Neural-network predictions (not simulated directly).

Ba2MgN2 (No. 14) / ML-r2SCAN / lattice vibrational free energy at 1000 K -354 meV per atom
Ca4Sb3Sn (No. 38) / ML-r2SCAN / R(650 nm) 39.6 %
Ho6BiO12 (No. 148) / ML-r2SCAN / 44 component of the elastic stiffness tensor in Voigt notation 70.3 GPa
C6H12Rb4N2O2Sn (No. 2) / ML-r2SCAN + spin-orbit coupling / bandgap (r2SCAN, SOC included) 3.67 eV
RbLi2YBi2 (P-3m1) / ML-r2SCAN shifted to the HSE06 gap / refractive index n (λ = 589 nm) 3.94
Sr3SnSe4 (No. 217) / ML-r2SCAN / ρ 4.80 g/cm3
Hf3Cu2Sc7 (No. 166) / ML-r2SCAN / bulk modulus under hydrostatic loading 78 GPa
ordered Y2ErI0.5Cl0.5O4 (No. 166), at 300 K / ML-r2SCAN / cutoff frequency for 50% of the phonon heat transport 72.7 cm-1
Ba2NiAsO6 (No. 2) / ML-r2SCAN+U / ferromagnetic stabilization energy relative to the lowest competing magnetic order -2 meV per magnetic atom
Ta4SeSO14 (Pmn21) / ML-r2SCAN+rVV10 and r2SCAN / largest shear piezoelectric strain coefficient 17.8 pC/N
Gd4NbMn5 (No. 79) / ML-r2SCAN / ω_p,max 2.16 eV
La5Mn5O17 (Pnnm) / ML-r2SCAN+U / B/G 1.89
RbSrF3 (No. 33) / ML-r2SCAN+rVV10 / zone-center wavenumber ν_LO of the highest longitudinal mode 411 cm-1
Ti3Mn2Al3B16 (No. 47) / ML-r2SCAN / Debye temperature T_D 1035 K
Bi3ZrIr12 (No. 123) / ML-r2SCAN / cohesive energy per atom 6.24 eV atom⁻¹
Ba2PdRb3 (Pmm2) / ML-r2SCAN+rVV10 / total DOS at the Fermi energy calculated with SOC 0.66 per eV per atom